crystalline Co$_3$W/ZrO$_2$ interface, interfacial oxygen 7 nm⁻²
functional: ML-r2SCAN meta-GGA
remark: a learned potential made the glass; this method failed a lab check
effective work function (EWF): 4.9 eV